Formula  Space group  Case  Theory  Remark  Result
PbBi30TcSe40S8  P1  Al dopant on a Pb site (Al_{Pb})  an ML model of the study of a defect (r2SCAN, against HSE06's band edges)  further charges may be stable  defect formation energy at mid-gap under the most favorable growth conditions 0.47 eV
Mg8Hg3SnS12  P1  Hg-on-S antisite (Hg_{S}), in the growth that favours it most  ML-r2SCAN with HSE06 band edges  further charges may be stable  energy of defect formation with the Fermi level at the gap centre 2.41 eV
BiVO4  Cm  Bi-on-vanadium antisite (Bi_{V}), in the growth that favours it most  ML-r2SCAN with HSE06 band edges  further charges may be stable  energy of defect formation with the Fermi level at the gap centre 1.94 eV
TiO2  I41/amd  Cu at an interstitial site (Cu_{i}), in the growth that favours it most  ML-r2SCAN with HSE06 band edges  further charges may be stable  energy of defect formation with the Fermi level at the gap centre -0.33 eV
Zn5Si2N6  P63  Zn vacancy (V_{Zn}), in the growth that favours it most  ML-r2SCAN with HSE06 band edges  further charges may be stable  energy of defect formation with the Fermi level at the gap centre 3.02 eV
AgMg2GaS4  I-42m  Se on S's site, in the growth that favours it most  ML-r2SCAN with HSE06 band edges  further charges may be stable  energy of defect formation with the Fermi level at the gap centre 0.32 eV
GaTaO4  Pbcn  Br at an interstitial site (Br_{i})  an ML model of the study of a defect (r2SCAN, against HSE06's band edges)  further charges may be stable  defect formation energy at mid-gap under the most favorable growth conditions 7.50 eV
Ba2Y2O5  C2/m  Pd at an interstitial site (Pd_{i})  an ML model of the study of a defect (r2SCAN, against HSE06's band edges)  further charges may be stable  defect formation energy at mid-gap under the most favorable growth conditions 2.91 eV
double perovskite Ba2InSbO6  -  N dopant on an O site (N_{O}), in the growth that favours it most  ML-r2SCAN with HSE06 band edges  further charges may be stable  energy of defect formation with the Fermi level at the gap centre 3.06 eV
MgTlON  Pca21  H at an interstitial site (H_{i})  an ML model of the study of a defect (r2SCAN, against HSE06's band edges)  further charges may be stable  defect formation energy at mid-gap under the most favorable growth conditions 0.05 eV
YInSe3  Cmc21  H at an interstitial site (H_{i}), in the growth that favours it most  ML-r2SCAN+rVV10 with HSE06 band edges  further charges may be stable  energy of defect formation with the Fermi level at the gap centre 1.43 eV
AgBe2GaTe4  C2/m  Ag vacancy (V_{Ag}), in the growth that favours it most  ML-r2SCAN+rVV10 with HSE06 band edges  further charges may be stable  energy of defect formation with the Fermi level at the gap centre -0.02 eV
MgZn4O5  P3m1  H at an interstitial site (H_{i}), in the growth that favours it most  ML-r2SCAN with HSE06 band edges  further charges may be stable  energy of defect formation with the Fermi level at the gap centre 0.69 eV
Ga2GeO5  P21/c  Ge vacancy (V_{Ge}), in the growth that favours it most  ML-r2SCAN with HSE06 band edges  further charges may be stable  energy of defect formation with the Fermi level at the gap centre 6.40 eV
MgV2O6  Pbcn  Al dopant on a Mg site (Al_{Mg}), in the growth that favours it most  ML-r2SCAN with HSE06 band edges  further charges may be stable  energy of defect formation with the Fermi level at the gap centre -0.21 eV
ThTeS2O3  P21/m  C dopant on an O site (C_{O}), in the growth that favours it most  ML-r2SCAN+rVV10 with HSE06 band edges  further charges may be stable  energy of defect formation with the Fermi level at the gap centre 5.00 eV